amorphous Sn30Te54Se16 was studied in ML-r²SCAN+rVV10 (remark: a learned potential made the glass), where its elastic modulus (E) equals 22.9 GPa.
Within ML-r²SCAN+rVV10, amorphous Sn48Ga43In9 oxide (remark: a learned potential made the glass) is found to have an elastic modulus (E) of 129 GPa.
Within ML-r²SCAN+rVV10, amorphous Hf38Al32La30 oxide (remark: a learned potential made the glass) is found to have an elastic modulus (E) of 115 GPa.
amorphous B64Ga21Y15 oxide was studied in ML-r²SCAN+rVV10 (remark: a learned potential made the glass), where its elastic modulus (E) equals 68 GPa.
Within ML-r²SCAN+rVV10, a-Si25.8Al7.7Ca5O47.9N13.5 (remark: a learned potential made the glass) is found to have an elastic modulus (E) of 106 GPa.
a-Zn21K12.1P8.4Mg5.1O53.3 was studied in ML-r²SCAN+rVV10 (remark: a learned potential made the glass), where its elastic modulus (E) equals 50.7 GPa.
Within ML-r²SCAN+rVV10, a-Ti25.8Ta5.4Ca2.7O62.8N3.3 (remark: a learned potential made the glass) is found to have an elastic modulus (E) of 118 GPa.
Within ML-DFT-r2SCAN, a-BaSiP (atomic ratio Ba:Si:P = 19:24:57) (remark: a learned potential made the glass; the modulus is about 15% above a fully relaxed glass's) is found to have an elastic modulus (E) of 38.9 GPa.
a-Sr17.2Si16.4Sc8.4O48.7N9.3 was studied in ML-r²SCAN+rVV10 (remark: a learned potential made the glass), where its elastic modulus (E) equals 80 GPa.
Within ML-r²SCAN+rVV10, amorphous Zr78Ba17La5 oxide (remark: a learned potential made the glass) is found to have an elastic modulus (E) of 105 GPa.
Within ML-DFT-r2SCAN, FeCoB metallic glass (atomic ratio Fe:Co:B = 55:21:24) (remark: a learned potential made the glass; the modulus is about 15% above a fully relaxed glass's) is found to have an elastic modulus (E) of 188 GPa.
Within ML-r²SCAN+rVV10, a-Hf22.7Si10.7O66.7 (remark: a learned potential made the glass) is found to have an elastic modulus (E) of 115 GPa.